- trigonal W3Se2S4 (space group P-3m1), neutral point defect v_{S}, S-rich limit: ML-r2SCAN+rVV10 formation energy 3.5 eV